Surrogate-model predictions

Within surrogate r²SCAN+rVV10, a film of IrGe(011) [Pnma] on Ba2ZnN2(110) [I4/mmm] (remark: this method failed a lab check: work of separation) is found to have a work of separation of 1.95 J/m².
a film of MoB2(10-14) [R-3m] on YMg(100) [Pm-3m] was studied in surrogate r²SCAN+rVV10, where its work of separation equals 3.06 J/m².
a film of Cu(110) [Fm-3m] on Ti6O(10-10) [P-31c] was studied in surrogate r²SCAN+rVV10, where its work of separation equals 4.35 J/m².
Within surrogate r²SCAN+rVV10, a film of Cu3TaSe4(100) [P-43m] on HfO2(001) [P42/nmc] is found to have a work of separation of 0.59 J/m².
a film of Ca(100) [Fm-3m] on SrMg2Sb2(0001) [P-3m1] was studied in surrogate r²SCAN+rVV10 (remark: this method failed a lab check: work of separation), where its work of separation equals 1 J/m².
Within surrogate r²SCAN+rVV10, a film of Ir2Si(010) [Pnma] on MgB2(0001) [P6/mmm] is found to have a work of separation of 4.39 J/m².
a film of Cu2ZnSiTe4(110) [I-42m] on C(110) [Fd-3m] was studied in surrogate r²SCAN+rVV10, where its work of separation equals 1.1 J/m².
a film of Pd(100) [Fm-3m] on CaUO4(01-12) [R-3m] was studied in surrogate r²SCAN+rVV10 (remark: this method failed a lab check: work of separation), where its work of separation equals 1.25 J/m².
a film of Ag(100) [Fm-3m] on FeP2(101) [Pnnm] was studied in surrogate r²SCAN+rVV10 (remark: this method failed a lab check: work of separation), where its work of separation equals 2.07 J/m².
P63/m Nb3Se4(11-20) on F-43m BeS(111)A was studied in surrogate r²SCAN+rVV10 (remark: this method failed a lab check: work of separation), where its work of separation equals 0.54 J/m².
Within surrogate r²SCAN+rVV10, a film of Y3Ge4(001) [Cmcm] on HfSi(110) [Pnma] is found to have a work of separation of 2.14 J/m².
Fm-3m Ni(110) on Cmcm FeAl6(001) was studied in surrogate r²SCAN+rVV10, where its work of separation equals 4.49 J/m².
Pnma SrNbO3(010) on P-3m1 SrMg2Sb2(0001) was studied in surrogate r²SCAN+rVV10 (remark: this method failed a lab check: work of separation), where its work of separation equals 1.36 J/m².
a film of FePd(001) [P4/mmm] on MgO(100) [Fm-3m] was studied in surrogate r²SCAN+rVV10 (remark: this method failed a lab check: work of separation), where its work of separation equals 1.57 J/m².
Within surrogate r²SCAN+rVV10, a film of AcH2(111) [Fm-3m] on Al2O3(0001) [R-3c] (remark: this method failed a lab check: work of separation) is found to have a work of separation of 1.51 J/m².
Within surrogate r²SCAN+rVV10, a film of NbSb2(001) [C2/m] on TlInSe2(100) [I4/mcm] (remark: this method failed a lab check: work of separation) is found to have a work of separation of 1.26 J/m².